Surrogate-model predictions

At the ML-estimated HSE06 level, P migration by the interstitial mechanism in Si3N4 (P63/m) (β-phase, charge +3) shows a migration barrier of 0.67 eV.